1. Mg₁₆TaV₇H₈O₄₀ (#4): ML-DFT-HSE06 reflectivity below the band gap 0.075
2. LaTa4Nb5 (P4/mmm): ML-DFT-r2SCAN unscreened plasma energy (minimum over polarisation directions) 2.90 eV
3. TmAgTe₂ (#113), 300 K: ML-r²SCAN+rVV10 tunnelling contribution as a percentage of thermal conductivity 11.9
4. Al₅Si (#8): ML-DFT-r2SCAN avg. Im ε_inter for λ from 800 to 2500 nm 95.6
5. Ca3MgPtO6 (R-3c): ML-DFT-r2SCAN vibrational contribution to the free energy at 298 K 36 meV/atom
6. Rb₂MgSiTe₄ (#121): ML-DFT-HSE06 predicted E_g (with SOC) 1.92 eV
7. Ag₁₄Mg₂Te₉ (#2): ML-r²SCAN+rVV10 energy separation between the two lowest conduction bands 0.66 eV
8. SnGeO₂ (#91): ML-r²SCAN+rVV10 ρ 5.48 g/cm3